Estimates from a network trained on simulations for known or invented materials.

| Compound | Symmetry | System | Theory | Remark | Result |
|---|---|---|---|---|---|
| Hf4C3S | Pm-3m, no. 221 | - | ML-r²SCAN | - | electron-phonon resistivity at 300 K 18.3 uOhm cm |
| CsRbP2S6 | Pmmn, no. 59 | - | ML-r2SCAN+rVV10 | - | hole mass 2.45 m0 |
| tetragonal TiAl3(101) on orthorhombic CaSO4(001) | - | - | ML-r2SCAN+rVV10 with HSE06 band edges | this method failed a lab check | Schottky barrier to the conduction band 2.74 eV |
| lithium hexafluorohafnate (Li2HfF6) | P4_2/mnm, no. 136 | (110) facet, from the bulk band edges | ML-HSE06 | - | E_vac − E_VBM 11.36 eV |